Estimates, from a fitted model

For each compound: ML-estimated band gap [eV]; ML-estimated high-frequency permittivity; ML-estimated modulus of compression [GPa]; ML-estimated formation enthalpy [eV atom⁻¹]; ML-estimated melting point [K]
Li₃BiO₄ is 2.90 3.95 79 -1.7 1300
Se₀.₀₄Te₀.₉₆O₂ is 3.49 5.1 51 -1.1 950
Sb4(SeO)3 is 1.54 10.5 36 -0.8 860
HfTe₀.₃₁S₁.₆₉ (P3̄m1, No. 164) is 1.16 8.1 37 -1.7 1700
Mg₀.₉₄Zn₀.₀₆Se is 4.22 5.6 62 -1.5 1700
P₂Pt₀.₇₅O₀.₂₅ is 0.63 16.2 180 -0.65 1500
Ce(ClO₃)₃ is 4.70 2.86 23 -0.74 480
Zn₀.₉₇Cd₀.₀₃AgPS₄ is 2.77 5.8 43 -0.51 1000